{"compound": "CsHS2O7", "space_group": "P-1", "method": "ML-DFT (r2SCAN)", "mean electron mass [electron masses]": 0.58}
{"compound": "CsBa3Si4", "space_group": "Pmmn", "method": "ML-DFT (r2SCAN)", "bulk modulus [GPa]": 26.3}
{"compound": "TiC on top of AlGaSb2 (110)", "method": "ML-r2SCAN with HSE06 band edges", "remark": "this method failed a lab check", "electron barrier [eV]": 0.32}
{"compound": "full-Heusler Ba2AuSb", "method": "ML-r2SCAN and r2SCAN+rVV10", "electronic permittivity": 15.5}
{"compound": "ZnAl5Si(11-20) surface", "space_group": "R3m", "method": "ML-DFT (r2SCAN)", "adsorption energy of CO by r2SCAN [eV]": -0.76}
{"compound": "BiScO3/AgTaO3 heterojunction, strained to KTaO3 (001)", "method": "an ML model of a dielectric-dependent hybrid with spin–orbit coupling", "remark": "this method failed a lab check", "hole barrier from the first layer into the second [eV]": 0.20}
{"compound": "film of Ba3P2O8 (0001) on PbS (111)", "method": "ML-r2SCAN+rVV10 with HSE06 band edges", "valence offset (film less substrate) [eV]": -2.80}
{"compound": "NiBi2O4", "space_group": "P21/c", "method": "ML-hybrid DFT (HSE06)", "electronic permittivity": 5.38}
{"compound": "Al-Hf-Nb-Ti-O glass (cation ratio Al:Hf:Nb:Ti = 33:28:27:12)", "method": "ML-r2SCAN with HSE06's shift", "remark": "a learned potential made the glass; this method failed a lab check", "predicted Tauc gap [eV]": 4.29}
{"compound": "P63mc ZnO(0001)A on R-3m Bi2GeTe4(0001)", "method": "ML-r2SCAN+rVV10", "remark": "this method failed a lab check", "work of separation [J/m²]": 0.78}
{"compound": "Na (110) in contact with ZnO (10−10) (wurtzite type)", "method": "ML-r2SCAN+rVV10", "remark": "this method failed a lab check", "work of separation [J/m²]": 1.04}
{"compound": "Al2(CN2)3", "space_group": "R-3c", "system": "(12-32) surface", "method": "ML-DFT (r2SCAN)", "ionization potential [eV]": 6.73}
{"compound": "Bi4In9Ga3S24", "space_group": "Pm", "method": "ML-r2SCAN+rVV10", "hole mass [m_e]": 2.68}
{"compound": "solid solution of iodine in silver at a temperature of 800 K", "method": "ML-DFT (r2SCAN)", "free energy of segregation to grain boundaries [eV]": -0.60}
{"compound": "Si-Al-Ta-O glass (cation ratio Si:Al:Ta = 69:23:8)", "method": "ML-DFT (r2SCAN)", "remark": "a learned potential made the glass", "formation energy [eV/atom]": -2.94}
{"compound": "amorphous La53Si41Ti6 oxide", "method": "ML-DFT (r2SCAN)", "remark": "a learned potential made the glass", "formation energy [eV/atom]": -3.42}
{"compound": "Mn2Ga2O7", "space_group": "Fd-3m", "method": "ML-r2SCAN+U", "remark": "without LO-TO splitting", "top optical phonon [cm⁻¹]": 782}
{"compound": "CaNbFeSnO8", "space_group": "C2/c", "method": "ML-DFT (r2SCAN)", "mean linear thermal expansion at 300 K [ppm/K]": 7.9}
{"compound": "BaAs2S6", "space_group": "C2/c", "system": "S-on-Ba antisite", "method": "ML-hybrid DFT (HSE06)", "remark": "further charges may be stable", "transition level above valence band (0/-1) [eV]": 1.50}
{"compound": "amorphous Ta81Sn19 oxide", "method": "ML-r2SCAN+rVV10", "remark": "a learned potential made the glass", "formation energy [eV/atom]": -2.82}
{"compound": "BeInBS4", "space_group": "I-4", "method": "ML-r2SCAN+rVV10", "hole mass [m_e]": 1.11}
{"compound": "Sc3Si5", "space_group": "Fdd2", "method": "ML-DFT (r2SCAN)", "resistivity at 300 K [μΩ cm]": 42.5}
{"compound": "MgZn2Cr3SbP2", "space_group": "Cmmm", "method": "ML-DFT (r2SCAN)", "bulk modulus [GPa]": 76}
{"compound": "elemental tin (Sn)", "space_group": "Fd-3m", "system": "dilute Sc solute", "method": "ML-DFT (r2SCAN)", "heat of solution from its element [eV]": 0.49}
{"compound": "amorphous Al62Ba18Si15Co5 oxide", "method": "ML-r2SCAN with HSE06's shift", "remark": "a learned potential made the glass; this method failed a lab check", "predicted Tauc gap [eV]": 5.17}
{"compound": "Y2NiO4", "space_group": "C2/m", "method": "ML-r2SCANh", "remark": "without LO-TO splitting", "top optical phonon [cm⁻¹]": 660}
{"compound": "Y6In2O", "space_group": "Fm-3m", "method": "ML-r2SCAN+rVV10", "energy of formation [eV per atom]": -1.03}
{"compound": "Mo (110) in contact with ScB2 (10−11) (aluminium diboride type)", "method": "ML-r2SCAN+rVV10", "remark": "this method failed a lab check", "work of separation [J/m²]": 4.03}
{"compound": "CaO2", "space_group": "Pa-3", "system": "(110) surface", "method": "ML-DFT (r2SCAN)", "surface energy [J/m²]": 0.99}
{"compound": "film of TlCl (110) on Gd2Ti2O7 (110)", "method": "ML-r2SCAN+rVV10 with HSE06 band edges", "remark": "4f levels left out", "valence offset (film less substrate) [eV]": 1.51}
{"compound": "La23.4Y10.4Al9.5O39.6N17 glass", "method": "ML-r2SCAN with HSE06's shift", "remark": "a learned potential made the glass; this method failed a lab check", "predicted Tauc gap [eV]": 3.28}
{"compound": "Rb4Li2Zn2S9", "space_group": "P21", "system": "substitutional Mg impurity at the S site", "method": "ML-r2SCAN+rVV10 with HSE06 band edges", "remark": "further charges may be stable", "transition level above valence band (0/-1) [eV]": 2.15}